Surrogate-model predictions

{"formula": "monoclinic HfO2", "case": "nearest-neighbour pair of a single N interstitial and a single Cu interstitial", "xc": "ML-estimated HSE06", "neutral binding energy [eV]": 3.28}
{"formula": "β-Ga2O3", "sg": "C2/m", "case": "Fe on Ga's site next to Mo on Ga's site", "xc": "ML-predicted HSE06", "remark": "shallow levels aren't counted", "energy of the +3/+2 transition below the conduction band bottom [eV]": 2.94}
{"formula": "4H-SiC", "case": "Be on C's site next to interstitial K", "xc": "ML-estimated HSE06", "stabilization energy of the pair in Be_C(-2) + K_i(+1) → Be_C–K_i(-1) [eV]": 1.58}
{"formula": "monoclinic ZrO2", "case": "complex of molybdenum substituting for zirconium and a H_i interstitial", "xc": "surrogate HSE06", "remark": "shallow levels aren't counted", "transition level above valence band (+3/+2) [eV]": 2.6}
{"formula": "InGaZnO4", "sg": "P2/m", "case": "Re substituting for In with the Li-on-Zn substitution as its nearest neighbour, an ordered alloy", "xc": "ML-HSE06", "remark": "shallow levels aren't counted", "transition level above valence band (+1/0) [eV]": 2.48}
{"formula": "c-Si", "case": "complex formed by a substitutional N dopant and a vanadium interstitial defect", "xc": "ML-HSE06 hybrid DFT", "remark": "shallow levels aren't counted", "E(+1/0) - E_VBM [eV]": 0.54}
{"formula": "wurtzite BeO", "case": "In on Be's site next to interstitial F", "xc": "surrogate HSE06", "remark": "shallow levels aren't counted", "+1/0 charge-state transition energy above the VBM [eV]": 1.32}
{"formula": "β-Si3N4", "case": "H atom at an interstitial site beside an extra, interstitial C atom", "xc": "estimated HSE06", "remark": "shallow levels aren't counted", "ε(0/-1) measured down from the conduction band edge [eV]": 2.71}
{"formula": "wurtzite GaN", "sg": "P63mc", "case": "C on Ga's site next to La on Ga's site", "xc": "estimated HSE06", "remark": "shallow levels aren't counted", "+2/+1 level relative to the VBM [eV]": 0.33}
{"formula": "HfZrO4", "sg": "Pc", "case": "single Re atom replacing Hf paired with a vacancy left by a missing O atom at nearest-neighbour distance, an ordered alloy", "xc": "ML-estimated HSE06", "binding energy for Re_Hf(0) + v_O(+1) → Re_Hf–v_O(+1) [eV]": 0.68}
{"formula": "zinc-blende GaAs", "case": "1NN complex of interstitial Fe with Mo occupying one Ga site", "xc": "ML-estimated HSE06", "defect-pair binding energy for Mo_Ga(0) + Fe_i(0) → Mo_Ga–Fe_i(0) [eV]": 0.47}
{"formula": "ZnSe", "sg": "F-43m", "case": "+3 state of F(Se) diffusing via V(Se), zinc-blende", "xc": "ML-predicted r2SCAN", "migration barrier [eV]": 1.5}
{"formula": "h-BN", "sg": "P63/mmc", "case": "single Y atom replacing B and La substituting for B side by side", "xc": "surrogate HSE06", "fixed-charge binding energy (q = +1) [eV]": 1.28}
{"formula": "θ-Al2O3", "case": "P on O moving with a neighbouring V_O, q = -1", "xc": "ML-HSE06", "energy barrier for diffusion (excluding formation) [eV]": 4.46}
{"formula": "zircon (ZrSiO4)", "case": "1NN complex of substitutional Mg on the Si site with a vacancy on the O sublattice", "xc": "estimated HSE06", "remark": "shallow levels aren't counted", "transition level above valence band (+2/0) [eV]": 0.97}
{"formula": "α-quartz SiO2", "case": "Mg on Si's site next to interstitial O", "xc": "estimated HSE06", "stabilization energy of the pair in Mg_Si(-1) + O_i(0) → Mg_Si–O_i(-1) [eV]": 1.98}
{"formula": "GeO2", "sg": "P3121", "case": "As in interstitial configuration, q = +1, α-quartz", "xc": "estimated r2SCAN", "hopping barrier for long-range diffusion [eV]": 0.91}
{"formula": "TiO2", "sg": "I41/amd", "case": "Sn migration by the interstitial mechanism, anatase, charge +2", "xc": "surrogate HSE06", "activation energy for migration [eV]": 1.27}
{"formula": "wurtzite AlN", "sg": "P63mc", "case": "single Cl atom replacing N directly beside substitutional S on the N site", "xc": "ML-predicted HSE06", "remark": "shallow levels aren't counted", "location of ε(+2/+1) above the valence band edge [eV]": 4.23}
{"formula": "La2O3", "sg": "P-3m1", "case": "Re hopping via vacancies, hexagonal, on La's site, paired with a vacancy of La, charge +1", "xc": "ML-predicted HSE06", "rate-limiting migration barrier [eV]": 2.31}
{"formula": "sphalerite-type CdTe", "case": "complex of Sn at a site normally held by Cd and an interstitial Cr atom at nearest-neighbour separation", "xc": "surrogate HSE06", "neutral complex dissociation energy [eV]": 0.44}
{"formula": "rhombohedral LaAlO3", "case": "Na-on-Al substitution as a nearest neighbour of substitutional F on the O site", "xc": "estimated HSE06", "Fermi-level-dependent binding energy at mid-gap [eV]": 0.87}
{"formula": "bixbyite Sc2O3", "case": "B_Sc bound to a nearest-neighbour Sc vacancy carrying total charge -3", "xc": "ML-r2SCAN", "migration energy [eV]": 1.93}
{"formula": "bixbyite In2O3", "case": "Cl at an interstitial site with the In monovacancy as its nearest neighbour", "xc": "ML-predicted HSE06", "neutral-state association energy [eV]": 2.35}